Sr12Zn3PdPt4 in C2 | ML-DFT (r2SCAN) | plasma energy: 1.89 eV
RbLi2TiCl6 in P-1 | ML-r2SCAN+U+rVV10 | estimated energy gap: 1.82 eV
β-Al1.25In0.5Ga0.25O3–β-Al0.5In0.25Ga1.25O3 heterointerface, strained to β-Al1.25In0.25Ga0.5O3 (−201) | an ML model of a dielectric-dependent hybrid with spin–orbit coupling (remark: this method failed a lab check) | barrier height for electrons going from β-Al1.25In0.5Ga0.25O3 to β-Al0.5In0.25Ga1.25O3: -0.33 eV
C18H26K2N2O4Se4 in P-1 | ML-r2SCAN+rVV10 | estimated energy gap: 1.93 eV
Fm-3m PbS(100) on P-3c1 Mg4Nb2O9(0001) | ML-r2SCAN+rVV10 with HSE06 band edges | barrier height for holes going from PbS to Mg4Nb2O9: 2.84 eV
Hf2Ga3 on Si(001) | ML-r2SCAN with HSE06 band edges (remark: this method failed a lab check) | n-SBH: 0.29 eV
SrAgIn2 in Cmcm | ML-DFT-PBEsol | resistivity ρ at 300 K: 20.8 uOhm cm
Au4Bi3Sb in Pm-3m, (110) facet | ML-r2SCAN+rVV10 | WF: 4.50 eV
amorphous B49C38H13 at 2.262 g/cm³ | ML-r2SCAN+rVV10 (remark: a learned potential made the glass) | formation energy E_f: 0.30 eV per atom
RbCoCrF6 in C2/m | ML-r2SCAN+U | estimated energy gap: 3.04 eV
amorphous Ga36Ti31Si28In5 oxide | ML-DFT (r2SCAN) (remark: a learned potential made the glass) | εs: 11.1
cubic YB6(111)/orthorhombic ScAlN2(010) [wurtzite (10-10)] | ML-r2SCAN+rVV10 (remark: this method failed a lab check) | interfacial work of separation: 1.94 J/m^2
Rb2KUF6 in P21/c | ML-GW (G0W0@r2SCAN) | estimated energy gap: 3.37 eV
CoAl(110) bonded to LaScO3(010) | ML-r2SCAN+rVV10 with HSE06 band edges | n-SBH: 2.92 eV
Cs3RbSn6Bi3Se3 in Pnma | ML-DFT (r2SCAN) | lattice contribution to the thermal conductivity at 300 K (directional average, single isotope per element, r2SCAN + BTE): 0.299 W/m·K
Al0.6875Ga0.3125As/GaP on AlAs0.25P0.75(001) | ML-HSE06 with spin–orbit coupling (remark: this method failed a lab check) | barrier height for electrons going from Al0.6875Ga0.3125As to GaP: 0.10 eV